Machine-learning estimates, not calculations

ML-predicted r2SCAN+rVV10 run on Pm-3m TaIr3(111) on P6/mmm LaCu2(0001) finished: work of separation (WoS) = 3.73 J/m²
ML-predicted r2SCAN+rVV10 run on cubic LaSe (100) covered by rhombohedral MoB2 (10-11) finished: work of separation (WoS) = 2.27 J/m²
ML-predicted r2SCAN+rVV10 run on trigonal Cs2PtC2 (10-10) covered by rhombohedral ZnSnF6 (01-12) finished: work of separation (WoS) = 0.72 J/m²
ML-predicted r2SCAN+rVV10 run on tetragonal Mo2B (211) covered by tetragonal Ta2B (211) finished: work of separation (WoS) = 5.6 J/m²
ML-predicted r2SCAN+rVV10 run on L10 MnPt (101) covered by bcc Ta (110) finished: work of separation (WoS) = 4.42 J/m²
ML-predicted r2SCAN+rVV10 run on CdSb-type ZnAs (010) covered by L10 NbIr (101) (remark: this method failed a lab check: work of separation) finished: work of separation (WoS) = 2.68 J/m²
ML-predicted r2SCAN+rVV10 run on β′-TaRu (111) covered by tetragonal YSi2 (001) finished: work of separation (WoS) = 4.51 J/m²
ML-predicted r2SCAN+rVV10 run on cubic Ca (100) covered by cubic CoSi (100) finished: work of separation (WoS) = 2.25 J/m²
ML-predicted r2SCAN+rVV10 run on rock-salt LaBi (100) covered by cubic Mo3Si (110) finished: work of separation (WoS) = 2.11 J/m²
ML-predicted r2SCAN+rVV10 run on P-3m1 PtTe2(0001) on R-3m TlBiS2(0001) (remark: this method failed a lab check: work of separation) finished: work of separation (WoS) = 0.33 J/m²
ML-predicted r2SCAN+rVV10 run on hexagonal AlN (0001)B covered by hexagonal Ta4AlC3 (0001) (remark: this method failed a lab check: work of separation) finished: work of separation (WoS) = 4.16 J/m²
ML-predicted r2SCAN+rVV10 run on P63mc CuI(10-10) on Cmcm BaPdS2(010) finished: work of separation (WoS) = 0.35 J/m²